# Neural-network predictions for real and hypothetical materials

Calculations on amorphous 90.7SiO2–6.6Al2O3–2.7Ta2O5 (mol%) with ML-r2SCAN (remark: a learned potential made the glass) yield a static relative permittivity of 4.32.

Calculations on amorphous 49TiO2–21.2Al2O3–11.3Lu2O3–18.5ZrO2 (mol%) with ML-r2SCAN (remark: a learned potential made the glass) yield a static relative permittivity of 17.9.

With ML-r2SCAN, we obtain for amorphous Si47Ti45Y8 oxide (remark: a learned potential made the glass) a static relative permittivity of 10.7.

With ML-r2SCAN, we obtain for amorphous Si65N22Ti13 oxynitride with 41% N (remark: a learned potential made the glass) a static relative permittivity of 8.9.

With ML-r2SCAN, we obtain for amorphous 91La2O3–9Al2O3 (mol%) (remark: a learned potential made the glass) a static relative permittivity of 25.6.

Calculations on amorphous 78.6B2O3–21.4SiO2 (mol%) with ML-r2SCAN (remark: a learned potential made the glass) yield a static relative permittivity of 3.64.

With ML-r2SCAN, we obtain for amorphous 61.1HfO2–27.8P2O5–11.1Ta2O5 (mol%) (remark: a learned potential made the glass) a static relative permittivity of 10.1.

Calculations on amorphous Ti49Te51 with ML-r2SCAN (remark: a learned potential made the glass) yield a static relative permittivity of 18.0.